Values estimated by a neural network for real and hypothetical materials (not calculations):

At the ML-DFT-r2SCAN level, BaCa3Cu2Ni6F24 (P-31m) shows a r²SCAN bandgap excluding SOC of 1.2 eV.
At the ML-r2SCAN+SOC level, C₆H₈CdN₁₀S₂ (#14) shows a spin-splitting parameter α of the valence band of 0.000 eV Å.